Machine-learning estimates, not calculations

cubic ScAl3(110)/orthorhombic FeAl3Si2(001) interface by surrogate r2SCAN+rVV10 => work of separation 2.6 J m-2
delafossite PtCoO2(11-20)/cubic ZrRu(100) interface by surrogate r2SCAN+rVV10 => work of separation 4.7 J m-2
Fd-3m TiW(110) [bcc (110)] on P6/mmm YbSi2(10-11) by surrogate r2SCAN+rVV10 => work of separation 3.1 J m-2
pyrochlore Bi2Ir2O7(110)/cubic NiMnSb(110) interface by surrogate r2SCAN+rVV10 => work of separation 2.9 J m-2
rhombohedral Sb(0001)/cubic AuZn(110) interface by surrogate r2SCAN+rVV10 => work of separation 0.9 J m-2
I4/mmm TaNi2(001) on I4/mcm RbN3(101) by surrogate r2SCAN+rVV10 (remark: this method failed a lab check: work of separation) => work of separation 0.7 J m-2
Pm-3m NbIr3(110) on Fm-3m Pt(111) by surrogate r2SCAN+rVV10 => work of separation 4.9 J m-2
orthorhombic Ru4Si3(001)/3C-Ag(110) interface by surrogate r2SCAN+rVV10 => work of separation 2.8 J m-2